Machine-learning estimates, not calculations

estimated HSE predicts that In(Zr)-Ta(Hf) in ordered Hf0.5Zr0.5O2 (#7) (modeled as an ordered alloy) has a binding energy (positive if they attract) (In_Zr(-1) + Ta_Hf(+1) → In_Zr–Ta_Hf(0)) of 0.27 eV.
ML-HSE gives V(Al)-Cr(i) in theta-Al2O3 (#12) a binding energy (positive if they attract) (v_Al(0) + Cr_i(+2) → v_Al–Cr_i(+2)) of 4.13 eV.
ML-HSE predicts that C(Si)-Pd(Si) in Si (remark: shallow levels aren't counted) has a transition level above valence band (0/-1) of 0.95 eV.
estimated HSE gives K(Hf)-Mg(Hf) in baddeleyite-type HfO2 a binding energy (positive if they attract) (K_Hf(-3) + Mg_Hf(-2) → K_Hf–Mg_Hf(-5)) of -0.79 eV.